Surrogate-model predictions

We ran ML-estimated r2SCAN+rVV10 on cubic Rb2PtCl6 (111) grown on tetragonal PtS (100) and found that its ideal work of separation is 0.74 J m-2.

We ran ML-estimated r2SCAN+rVV10 on cubic ScS (100) grown on cubic YPo (100) and found that its ideal work of separation is 0.34 J m-2.